1. InVO₄(112) with a Ru₂Si(100) overlayer: ML-r2SCAN+rVV10 interface dipole Δ -1.30 eV
2. BaTe₃(001) with a MgIn₂S₄(100) overlayer: ML-r2SCAN+rVV10 interface dipole Δ 0.37 eV
3. Os₁₁LaFe₆Mo₆O₃₆ (space group P1, no. 1): ML-r2SCAN+U shifted to the HSE06 gap static index of refraction (electronic only) 2.84
4. Mo2OS3 (space group P3m1): ML-r2SCAN+rVV10 electron mass m* in the basal (ab) plane 0.64 m₀